Co$_5$Cu$_3$Ni$_{30}$Au$_2$ (Fm$\bar{3}$m) | ML-r²SCAN | bulk modulus K: 210 GPa
La$_2$Pd$_{11}$Ga$_3$Th$_4$O$_{10}$ (I4/mmm) | ML-r²SCAN | bulk modulus K: 146 GPa
Ca$_3$Zn$_3$In$_8$ (Immm) | ML-r²SCAN | bulk modulus K: 48.6 GPa
La21YIn3Sn3Mo4 (I-4m2) | ML-r²SCAN | bulk modulus K: 42.8 GPa
K$_2$BeSiSe$_4$ (Fddd) | ML-r²SCAN | bulk modulus K: 19.6 GPa
PdCu$_2$Bi (Fm$\bar{3}$m) | ML-r²SCAN+rVV10 | bulk modulus K: 123 GPa
SrP2O6 (P-1) | ML-r²SCAN | bulk modulus K: 53 GPa
ScHf$_3$O$_3$N$_3$ (R$\bar{3}$) | ML-r²SCAN | bulk modulus K: 207 GPa